Surrogate-model predictions

crystal; symmetry; case; theory; remark; result
zircon, ZrSiO4; -; As on O's site next to Sn on Si's site; surrogate HSE06; shallow levels aren't counted; ε(0/-1) above the valence band maximum 3.02 eV
zircon-type HfSiO4; -; La on Hf's site next to N on O's site; ML-predicted HSE06; -; pair binding energy at total charge -2 -0.7 eV
crystalline InGaZnO4, with Ga and Zn ordered in rows; -; Sc substituting for Ga beside substitutional F on the O sublattice; surrogate HSE06; -; binding energy (positive if they attract) (F_O(+1) + Sc_Ga(0) → F_O–Sc_Ga(+1)) 0.14 eV
zinc-blende GaAs; -; Fe on the Ga sublattice immediately neighbouring a single B atom replacing Ga; ML-estimated HSE06; shallow levels aren't counted; transition level above valence band (0/-1) 0.49 eV
sinoite (Si2N2O); -; nearest-neighbor pair of manganese replacing a silicon atom and boron substituting for silicon; surrogate HSE06; -; stabilization energy of the pair in B_Si(-1) + Mn_Si(-2) → B_Si–Mn_Si(-3) -1.07 eV
Si3N4; P63/m; migration of interstitial Ba, β-phase, charge +2; ML-r2SCAN; -; migration enthalpy 0.23 eV
2H-WS2; -; Zn_W-V_S pair; surrogate HSE06; -; energy released by the reaction Zn_W(-1) + v_S(0) → Zn_W–v_S(-1) 1.05 eV
HfZrO4; Pc; Al on Zr's site next to a vacancy of O, an ordered alloy; ML-estimated HSE06; shallow levels aren't counted; charge transition level (0/-1) below the conduction band minimum 1.21 eV
bixbyite Y2O3; -; nearest-neighbor pair of Hf on the Y site and a Cl_O substitution; ML-HSE06; -; binding energy (Fermi level at the conduction band's bottom) 0.51 eV
θ-Al2O3; -; V_O-Be_i complex; surrogate HSE06; shallow levels aren't counted; +1/0 level relative to the VBM 5.44 eV
ferroelectric orthorhombic HfO2; -; Zr replacing a Hf atom beside a Fe_Hf substitution; ML-HSE06; shallow levels aren't counted; E(-1/-2) − E_VBM 3.38 eV
monoclinic ZrO2; -; Al_Zr-Ba_Zr pair; estimated HSE06; -; binding energy (positive if they attract) (Al_Zr(-1) + Ba_Zr(-2) → Al_Zr–Ba_Zr(-3)) 0.57 eV